Learned estimates of DFT results for materials that may not exist:

## trigonal CeMnTeO6 (space group No. 163)
ML-HSE06 results
electronic permittivity: 4.4

## trigonal SrMg2As2(10-11) covered by cubic YPt3(100)
ML-r2SCAN+rVV10 results
remark: this method failed a lab check
work of separation: 2.0 J/m²

## Mg8Ca3O11 (space group R-3m)
ML-r2SCAN results
shear modulus: 105 GPa

## trigonal HfS2(0001) covered by trigonal HfS2(0001), fit 2
ML-r2SCAN+rVV10 results
remark: this method failed a lab check
work of separation: 0.3 J/m²

## tetragonal HfGeSe(1 0 1) slab (space group No. 129)
ML-r2SCAN results
work function: 4.7 eV

## Zr2Nb4SiP7Rh (space group P21/c)
ML-r2SCAN results
bulk modulus: 167 GPa

## W3CrB2 (space group Fmm2)
ML-r2SCAN results
plasma frequency: 3.9 eV

## Al23.4Zr11Lu3.4O62.2 glass
ML-r2SCAN+rVV10 results
remark: a learned potential made the glass
formation energy: -3.4 eV/atom

## monoclinic BaSrGeS4 (space group No. 8)
ML-r2SCAN+rVV10 results
electron effective mass: 0.9 m_e

## Au2RuSe3 (space group P-1)
ML-r2SCAN+rVV10 results
estimated band gap: 0.0 eV

## K3Na3Sr2ZnCl12 (space group P-1)
ML-r2SCAN+rVV10 results
formation energy: -2.3 eV/atom

## Ti17.7La14.8Bi2.2Pb2.2O63.1 glass
ML-r2SCAN+rVV10 results
remark: a learned potential made the glass
density: 5.7 g/cm³